Estimates from a network trained on simulations:

Ba0.5Ca0.5ZrO3/KNbO3 on AgTa0.75Sb0.25O3(001); an ML model of a dielectric-dependent hybrid + spin-orbit coupling (remark: this method failed a lab check); barrier height for electrons going from Ba0.5Ca0.5ZrO3 to KNbO3: -2.28 eV
junction between PbGe0.75Ti0.25O3 and LaLu0.75Al0.25O3, (001) orientation, at the in-plane lattice constant of SrTiO3; an ML model of a dielectric-dependent hybrid + spin-orbit coupling (remark: this method failed a lab check); barrier height for electrons going from PbTi0.25Ge0.75O3 to LaAl0.25Lu0.75O3: 3.38 eV
Sr0.5Pb0.5Hf0.75Ge0.25O3/SrZr0.25Sn0.75O3 on CaHf0.25Sn0.75O3(001); an ML model of a dielectric-dependent hybrid + spin-orbit coupling (remark: this method failed a lab check); barrier height for electrons going from Sr0.5Pb0.5Hf0.75Ge0.25O3 to SrZr0.25Sn0.75O3: 0.07 eV
junction between β-AlGaO3 and β-AlGa0.75In0.25O3, (010) orientation, at the in-plane lattice constant of β-AlGaO3; an ML model of a dielectric-dependent hybrid + spin-orbit coupling (remark: this method failed a lab check); barrier height for electrons going from β-AlGaO3 to β-AlIn0.25Ga0.75O3: -0.57 eV
junction between β-AlGaO3 and β-Al1.5In0.25Ga0.25O3, (−201) orientation, at the in-plane lattice constant of β-Al1.5Ga0.5O3; an ML model of a dielectric-dependent hybrid + spin-orbit coupling (remark: this method failed a lab check); barrier height for electrons going from β-AlGaO3 to β-Al1.5In0.25Ga0.25O3: 0.08 eV
β-Al1.5In0.5O3/β-Al1.25Ga0.75O3 on β-Al0.5Ga1.5O3(−201); an ML model of a dielectric-dependent hybrid + spin-orbit coupling (remark: this method failed a lab check); barrier height for electrons going from β-Al1.5In0.5O3 to β-Al1.25Ga0.75O3: 0.10 eV
Na0.5Ag0.5NbO3/Y0.5Bi0.5GaO3 on BiScO3(001); an ML model of a dielectric-dependent hybrid + spin-orbit coupling (remark: this method failed a lab check); barrier height for electrons going from Na0.5Ag0.5NbO3 to Y0.5Bi0.5GaO3: 1.73 eV
junction between LaInO3 and SrZrO3, (001) orientation, at the in-plane lattice constant of SrZr0.25Sn0.75O3; an ML model of a dielectric-dependent hybrid + spin-orbit coupling (remark: this method failed a lab check); barrier height for electrons going from LaInO3 to SrZrO3: 0.33 eV
Sr0.5Ca0.5HfO3/BaSnO3 on PbTiO3(001); an ML model of a dielectric-dependent hybrid + spin-orbit coupling (remark: this method failed a lab check); barrier height for electrons going from Sr0.5Ca0.5HfO3 to BaSnO3: -3.12 eV
LaScO3/AgNb0.25Sb0.75O3 on LaInO3(001); an ML model of a dielectric-dependent hybrid + spin-orbit coupling (remark: this method failed a lab check); barrier height for electrons going from LaScO3 to AgNb0.25Sb0.75O3: -3.64 eV
KNbO3/BaSn0.25Ti0.75O3 on PrScO3(001); an ML model of a dielectric-dependent hybrid + spin-orbit coupling (remark: this method failed a lab check); barrier height for electrons going from KNbO3 to BaSn0.25Ti0.75O3: 0.48 eV
Sr0.5Pb0.5Hf0.5Sn0.5O3/SrHf0.5Ti0.5O3 on SrTiO3(001); an ML model of a dielectric-dependent hybrid + spin-orbit coupling (remark: this method failed a lab check); barrier height for electrons going from Sr0.5Pb0.5Hf0.5Sn0.5O3 to SrHf0.5Ti0.5O3: -0.30 eV
junction between β-Ga1.75In0.25O3 and β-AlGaO3, (001) orientation, at the in-plane lattice constant of β-Al1.5In0.25Ga0.25O3; an ML model of a dielectric-dependent hybrid + spin-orbit coupling (remark: this method failed a lab check); barrier height for electrons going from β-In0.25Ga1.75O3 to β-AlGaO3: 1.17 eV
junction between LaGaO3 and BaSn0.5Zr0.5O3, (001) orientation, at the in-plane lattice constant of Ca0.5Pb0.5SnO3; an ML model of a dielectric-dependent hybrid + spin-orbit coupling (remark: this method failed a lab check); barrier height for electrons going from LaGaO3 to BaZr0.5Sn0.5O3: 0.86 eV
junction between SrZrO3 and LaIn0.75Al0.25O3, (001) orientation, at the in-plane lattice constant of PbSnO3; an ML model of a dielectric-dependent hybrid + spin-orbit coupling (remark: this method failed a lab check); barrier height for electrons going from SrZrO3 to LaAl0.25In0.75O3: 0.03 eV
junction between Ba0.5Pb0.5Hf0.5Ti0.5O3 and Sr0.5Ba0.5ZrO3, (001) orientation, at the in-plane lattice constant of Ba0.5Pb0.5Hf0.5Ti0.5O3; an ML model of a dielectric-dependent hybrid + spin-orbit coupling (remark: this method failed a lab check); barrier height for electrons going from Ba0.5Pb0.5Hf0.5Ti0.5O3 to Ba0.5Sr0.5ZrO3: 1.03 eV